Surrogate-model predictions

When a film of Nb$_4$N$_5$(100) [I4/m] on PdGe(101) [Pnma] is calculated with ML-estimated r2SCAN+rVV10, the work of separation is 1.86 J/m².
We ran ML-estimated r2SCAN+rVV10 on a film of TaMoN(001) [P4/nmm] on Si$_3$Ge(112) [P-4m2] [diamond structure (110)] (remark: this method failed a lab check: work of separation) and found that its work of separation is 1.9 J/m².
When C2/m TaAs2(20-1) on Fm-3m Li2Te(110) is calculated with ML-estimated r2SCAN+rVV10 (remark: this method failed a lab check: work of separation), the work of separation is 0.56 J/m².
When the CuPd(110)–CaZrO$_3$(001) interface is calculated with ML-estimated r2SCAN+rVV10 (remark: this method failed a lab check: a work of adhesion's change between two substrates), the work of separation is 1.24 J/m².
We ran ML-estimated r2SCAN+rVV10 on a film of TaN(10-10) [P-6m2] on Nb(111) [Im-3m] and found that its work of separation is 3.15 J/m².
We ran ML-estimated r2SCAN+rVV10 on a film of Fe$_3$Si(110) [Fm-3m] on Sm$_2$O$_2$Te(103) [I4/mmm] (remark: this method failed a lab check: work of separation) and found that its work of separation is 1.63 J/m².
We ran ML-estimated r2SCAN+rVV10 on a film of NbN(100) [Fm-3m] on LaCuO$_3$(10-14) [R-3c] and found that its work of separation is 4.42 J/m².
We ran ML-estimated r2SCAN+rVV10 on a film of NbTe$_4$(100) [P4/mcc] on Pd$_3$S(110) [Cmcm] and found that its work of separation is 1.72 J/m².